Estimated by a model fitted to DFT

At the ML-estimated r²SCAN+rVV10 level, tetragonal tin(110)/tetragonal platinum(II) sulfide (101) (remark: this method failed a lab check: work of separation) shows a work of separation (WoS) of 1.51 J m-2.
According to ML-estimated r²SCAN+rVV10, tetragonal niobium phosphide (001)/AlB2-type yttrium disilicide (11-20) has a work of separation (WoS) of 3.24 J m-2.
At the ML-estimated r²SCAN+rVV10 level, hexagonal molybdenum diselenide (0001)/rhombohedral copper aluminum oxide (11-20) shows a work of separation (WoS) of 0.5 J m-2.
At the ML-estimated r²SCAN+rVV10 level, cubic SrMg(100)/C49 zirconium disilicide (010) shows a work of separation (WoS) of 2.28 J m-2.
At the ML-estimated r²SCAN+rVV10 level, Pd(111) on LiCl(110) (rock salt structure) (remark: this method failed a lab check: a work of adhesion's change between two substrates) shows an interfacial cleavage energy of 0.74 J m-2.
According to ML-estimated r²SCAN+rVV10, cubic cobalt disilicide (110)/antiperovskite Sr3BiN(110) (remark: this method failed a lab check: work of separation) has a work of separation (WoS) of 1.36 J m-2.
At the ML-estimated r²SCAN+rVV10 level, P-3m1 Sc2C(0001) on Fm-3m Co2FeSi(110) shows a work of separation (WoS) of 3.73 J m-2.
At the ML-estimated r²SCAN+rVV10 level, chromium(110) bonded to Mo-terminated A15-structured trimolybdenum silicide (001) (remark: this method has passed no lab check, and failed one on pairs that react) shows an interfacial cleavage energy of 4.01 J m-2.
According to ML-estimated r²SCAN+rVV10, tantalum nitride (11-20) [P-62m]/tetragonal V8N(100) has a work of separation (WoS) of 5.43 J m-2.
At the ML-estimated r²SCAN+rVV10 level, B20 PdGa(100)/fluorite-type mercuric fluoride (111) (remark: this method failed a lab check: work of separation) shows a work of separation (WoS) of 1.58 J m-2.
At the ML-estimated r²SCAN+rVV10 level, cubic V3Sn(110)/cubic cesium auride (110) (remark: this method failed a lab check: work of separation) shows a work of separation (WoS) of 1.6 J m-2.
According to ML-estimated r²SCAN+rVV10, cubic rubidium iodide (100)/trigonal tin disulfide (0001) has a work of separation (WoS) of 0.19 J m-2.